A fitted model's guesses for materials that may not exist.

1. Ca₃Al₃InN₆ [P6₃/m, hexagonal]: ML-HSE predicted band gap 3.15 eV
2. amorphous gallium-germanium-selenium (24 at.% Ga, 16 at.% Ge and 60 at.% Se): ML-r²SCAN+rVV10 (remark: a learned potential made the glass) density 4.62 g/cm³
3. amorphous Si51Be49 oxynitride with 8% N: an ML model of a learned potential density 2.56 g/cm³
4. CoSbS(010) (Pca2₁) with a tetragonal Ni₃P(110) overlayer: ML-r²SCAN+rVV10 with HSE06 band edges (remark: this method failed a lab check) electron barrier 0.49 eV
5. ZnP₂ [Pna2₁, orthorhombic], missing P atom: ML-DD-RSH-CAM (remark: further charges may be stable) transition level above valence band (+1/0) 0.95 eV
6. Y₃Au₂ contact on AlGaN₂(0001): ML-r²SCAN with HSE06 band edges (remark: this method failed a lab check) electron barrier 1.22 eV
7. Ga(N₃)₃ [I4̄, tetragonal]: ML-HSE predicted band gap 4.90 eV
8. TiGa₂ [I4₁/amd, tetragonal], (116) slab: an ML model of the study of adsorption in HSE06 (starting from r²SCAN's structures) adsorption energy of H by HSE06 -0.52 eV
9. Mg4V6O19 [I23], Cl on O's site: ML-HSE (remark: further charges may be stable) transition level above valence band (+1/0) 2.39 eV
10. amorphous Sc₁₉Sn₁₂.₄Si₅.₁O₆₃.₅: ML-r²SCAN+rVV10 (remark: a learned potential made the glass) Young's modulus 123 GPa
11. CsBi₄ [I4/mmm, tetragonal]: ML-r²SCAN bulk modulus 23.1 GPa
12. TaNi₃ contact on In₂AsP(001): ML-r²SCAN interface energy 0.76 J/m²
13. amorphous La₁₅.₁Ti₁₁.₁Hf₉.₇O₆₄.₂: ML-r²SCAN (remark: a learned potential made the glass) static dielectric constant 23.1
14. β-Al₀.₂₅In₀.₂₅Ga₁.₅O₃/β-(Al₀.₇₅In₀.₂₅)₂O₃ interface, (2̄01) orientation, at the in-plane lattice constant of β-Ga₂O₃: an ML model of a dielectric-dependent hybrid+SOC (remark: this method failed a lab check) hole barrier from the first layer into the second 0.17 eV
15. GaAsSb (Sb content 31.25%)/In₀.₁₈₇₅Al₀.₃₁₂₅Ga₀.₅As₀.₈₁₂₅Sb₀.₁₈₇₅ interface, (001) orientation, at the in-plane lattice constant of Si₀.₃₇₅Ge₀.₆₂₅: ML-HSE06+SOC (remark: this method failed a lab check) hole barrier from the first layer into the second 0.26 eV
16. ReSi on GaP(110): ML-r²SCAN with HSE06 band edges (remark: this method failed a lab check) electron barrier 1.23 eV